# Predictions of a model fitted to DFT for real and hypothetical materials (not simulated directly)

When C4Hf5RhZr3 (space group R3m, #160) is calculated with ML-r²SCAN, the interband ε2 (3 eV) is 11.2.

We ran ML-r²SCAN on AgScTe6TiZr (space group P312, #149) and found that its interband ε2 (3 eV) is 10.2.

We ran ML-r²SCAN on NbSb2 (space group I41/amd) and found that its interband ε2 (3 eV) is 23.0.

When Fe7Mn2Rh2Sn4 (space group P321, #150) is calculated with ML-r²SCAN, the interband ε2 (3 eV) is 12.2.

We ran ML-r²SCAN+rVV10 on Ba2Hg3In5S2 (space group P-6m2, #187) and found that its interband ε2 (3 eV) is 13.3.

We ran ML-r²SCAN on Ir3Mg8PbRh7 (space group P31m, #157) and found that its interband ε2 (3 eV) is 10.3.

When GeLa2Se (space group R-3m, #166) is calculated with ML-r²SCAN, the interband ε2 (3 eV) is 7.72.

When CaSe5Sn4 (space group R-3m, #166) is calculated with ML-r²SCAN+rVV10, the interband ε2 (3 eV) is 23.9.

When BiScO2 (space group P-31m) is calculated with ML-r²SCAN+rVV10, the interband ε2 (3 eV) is 3.09.

We ran ML-r²SCAN on Ba2ScY (space group P4/mmm, #123) and found that its interband ε2 (3 eV) is 6.19.

When Ag9Au2Sn (space group P4/mmm, #123) is calculated with ML-r²SCAN, the interband ε2 (3 eV) is 4.22.

We ran ML-r²SCAN on HfN2V (space group R-3m, #166) and found that its interband ε2 (3 eV) is 6.81.

We ran ML-r²SCAN on MnTaZr (space group R3m, #160) and found that its interband ε2 (3 eV) is 17.7.

We ran ML-r²SCAN on In8Mg2Pd (space group P4/mmm, #123) and found that its interband ε2 (3 eV) is 6.23.

When AgNScTh2 (space group P4/mmm, #123) is calculated with ML-r²SCAN, the interband ε2 (3 eV) is 8.7.

When CuLa2 (space group Cmcm, #63) is calculated with ML-r²SCAN, the interband ε2 (3 eV) is 8.3.